Estimates, from a fitted model

# ML-estimated a-axis lattice constant [Å]; ML-estimated formation enthalpy [eV per atom]
Nb2As0.45S0.55C [P63/mmc]: 3.322 -0.86
SbFe2 [Fm-3m]: 4.190 0.02
FeAgSb [P4/nmm]: 3.982 0.01
BaAu2CdS5 [I4/mcm]: 7.90 -0.71
hexagonal TbAl2Nb3 [P6/mmm, #191]: 6.48 -0.32
hexagonal Ta2Fe3P [P63/mmc, #194]: 5.728 -0.46
trigonal KMnAlF6 [P321, #150]: 7.76 -3.45
cubic Co1.25Si0.01Ge0.99 [P213, #198]: 6.161 -0.20
rhombohedral Ga0.96Na0.04TiTe [R-3m, #166]: 4.052 -0.68
cubic Sc0.29Ti0.71Al3 [Pm-3m, #221]: 4.096 -0.41
Ru0.6Pt0.4 [Fm-3m]: 3.351 0.01
cubic KHf6B6 [Fm-3, #202]: 7.74 -0.70
Na7Br3S2 [I4/mmm]: 4.829 -1.51
Na13TaO6 [Fm-3c]: 8.14 -1.35
cubic Nb3Zn [Pm-3n, #223]: 5.088 -0.06
trigonal Re3I7O7 [P31c, #159]: 8.30 -0.91